Estimated by a model fitted to DFT

- 4H-carborundum, defect pair of a cobalt interstitial and beryllium at the silicon position (Coᵢ–Be_Si): estimated DFT-HSE06 pair binding energy for neutral defects (positive = bound) 4.78 eV